# Predictions of a model fitted to DFT for known or invented materials (not calculations)

ML-DFT-r2SCAN gives orthorhombic Cs₈TaNb₇Te₈O₄₈ [Pbcn] an E$_{CB2}$ − E$_{CB1}$ of 0.05 eV.
ML-DFT-r2SCAN predicts that ZnPd$_4$As [Pnma] has a perceptual lightness L* of 79.6.